# Values estimated by a neural network (not simulated directly)

With ML-r2SCAN, we obtain for the (121) surface of Er6Mn2Al in Immm a surface energy of 1.22 J/m². Calculations on triclinic Hf10Ta6Fe3Se8 in P1, triclinic with ML-r2SCAN+rVV10 yield a predicted E_g of 0.00 eV. With ML-r2SCAN+rVV10, we obtain for the thallium (0001)/single-layer bismuth selenide contact a rigid work of separation of 0.52 J/m². With ML-r2SCAN+rVV10, we obtain for Ce2TlInBr14 in R3 a valence-band hole effective mass of 6.0 m₀. With ML-r2SCAN+rVV10, we obtain for melt-quenched amorphous In0.53Ta0.43B0.04O0.847N0.722 (remark: a learned potential made the glass) an E of 113 GPa. Calculations on monoclinic Y4S3 in C2/m, monoclinic with ML-r2SCAN yield a free-carrier plasma frequency of 2.69 eV. With ML-r2SCAN+rVV10, we obtain for the nickel disilicide (111)/single-layer gallium selenide contact a rigid work of separation of 0.32 J/m². With ML-HSE06, we obtain for monoclinic Sc12Ta6Zn6B4O45 in P21/c, monoclinic a formation energy from the elements of -2.99 eV atom⁻¹. Calculations on rhombohedral PdCoO2 (0001) covered by bct indium (101), lattice match 3 with ML-r2SCAN+rVV10 (remark: this method failed a lab check) yield a work of separation of 3.87 J/m². Calculations on the (100) surface of Ir5Sc3 in Pbam with ML-RPBE yield a DFT-RPBE adsorption energy E_ads of H of -0.74 eV. With ML-r2SCAN with HSE06's shift, we obtain for amorphous Ni74B26 oxynitride with 13% N (remark: a learned potential made the glass; this method failed a lab check) a predicted Tauc-plot optical bandgap of 3.93 eV. With ML-r2SCAN with HSE06 band edges, we obtain for Sb on Sn's site in ZnSnO3 in R3c (in the growth that favours it most) (remark: further charges may be stable) an energy of defect formation with the Fermi level at the gap centre of -1.49 eV. With ML-r2SCAN, we obtain for a-Ni77Zr23 (remark: a learned potential made the glass) a formation energy of -0.26 eV atom⁻¹. Calculations on Li3Te in Pmmn with ML-r2SCAN+rVV10 yield a free-carrier plasma frequency of 3.22 eV. Calculations on a La(Ca) center in tetragonal BaCaO2 in I41/amd, tetragonal with ML-r2SCAN with HSE06 band edges (remark: further charges may be stable) yield a (0/+1) thermodynamic transition level above the valence band edge of 3.88 eV. With ML-r2SCAN, we obtain for a-Hf0.49Si0.4Al0.11O1.23N0.48 (remark: a learned potential made the glass) a zero-frequency dielectric constant of 12.9. Calculations on Na2HgTe2 in Ibam with ML-HSE06 yield a predicted E_g of 1.35 eV. With ML-r2SCAN+rVV10 with HSE06 band edges, we obtain for a hexagonal vanadium aluminum carbide (0001)/cubic gallium phosphide (111)B stack (remark: this method failed a lab check) a Schottky barrier height for electrons of 1.30 eV. With ML-r2SCAN+rVV10, we obtain for melt-quenched amorphous Ge47Si38As12Se3 (remark: a learned potential made the glass) a formation energy of 0.13 eV atom⁻¹. Calculations on NaAsO2NH in R-3 with ML-r2SCAN yield an average electron effective mass of 0.57 m₀. With an ML model of a dielectric-dependent hybrid with spin–orbit coupling, we obtain for the lanthanum scandate–KxAg1−xNbO3 (x = 0.5) heterointerface on a (001) NdScO3 substrate (remark: this method failed a lab check) a CBO (second layer relative to the first layer) of -3.13 eV. With ML-r2SCAN with HSE06's shift, we obtain for melt-quenched amorphous (In2O3)0.212(SnO2)0.412(HfO2)0.242(WO3)0.133 (remark: a learned potential made the glass; this method failed a lab check) a predicted Tauc-plot optical bandgap of 3.40 eV. With ML-r2SCAN+rVV10, we obtain for orthorhombic SrDy3Si4 in Pmmn, orthorhombic a free-carrier plasma frequency of 2.73 eV. With ML-r2SCAN+rVV10, we obtain for melt-quenched amorphous (SnO2)0.769(Al2O3)0.071(HfO2)0.132(In2O3)0.027 (remark: a learned potential made the glass) a density of 6.65 g/cc. With ML-HSE06, we obtain for trigonal Fe3B7O13I boracite a high-frequency dielectric constant of 3.34. Calculations on a cubic Co2MnSi (211)/wolframite-type zinc tungstate (010) stack with ML-r2SCAN+rVV10 with HSE06 band edges (remark: this method failed a lab check) yield a Schottky barrier height for electrons of 0.36 eV. With ML-r2SCAN+rVV10, we obtain for bilayer VAgP2Se6 (remark: this method failed a lab check) a work of separation of 0.263 J/m². With ML-r2SCAN, we obtain for a cubic La2Ge6As(311) slab in Fm-3m, cubic a work function Φ of 3.89 eV. With an ML model of the study of adsorption in HSE06 (starting from r2SCAN's structures), we obtain for an orthorhombic ClAuIn(103) slab in Imma, orthorhombic an E_ads(H) from HSE06 of 0.09 eV. With ML-r2SCAN, we obtain for an orthorhombic K3ScMo3O12(010) slab in Pca21, orthorhombic a meta-GGA (r2SCAN) adsorption energy for *H of 0.39 eV. With ML-r2SCAN, we obtain for LaY2GaO6 in P-62c a valence-band hole effective mass of 2.47 m₀. With ML-HSE06 with spin–orbit coupling, we obtain for Al0.4375Ga0.5625As0.625P0.375/In0.875Al0.125As on AlP(001) (remark: this method failed a lab check) a CBO (second layer relative to the first layer) of -0.62 eV.